Formula & Theory & Remark & Electron injection barrier [eV] \\
\hline
monolayer MoS2 on 1T-TaS2 & ML-r2SCAN+rVV10 with HSE06 band edges & this method failed a lab check & 1.06 \\
1L ZrNCl in contact with Cu3Au(111) & ML-r2SCAN+rVV10 with HSE06 band edges & this method failed a lab check & 0.23 \\
monolayer ZrSe2 on MoSi2(110) & ML-r2SCAN+rVV10 with HSE06 band edges & this method failed a lab check & 0.28 \\
1L WSi2N4 in contact with 1T-TaSe2 & ML-r2SCAN+rVV10 with HSE06 band edges & this method failed a lab check & 2.01 \\
1L PtS2 in contact with NbC(100) & ML-r2SCAN+rVV10 with HSE06 band edges & this method failed a lab check & 0.70 \\
1L WS2 in contact with RhTe2 & ML-r2SCAN+rVV10 with HSE06 band edges & this method failed a lab check & 1.12 \\
monolayer α-In2Se3 (octahedral In down) on Pd(100) & ML-r2SCAN+rVV10 with HSE06 band edges & this method failed a lab check & -0.15 \\
1L BiOCl in contact with graphite & ML-r2SCAN+rVV10 with HSE06 band edges & this method failed a lab check & -0.01 \\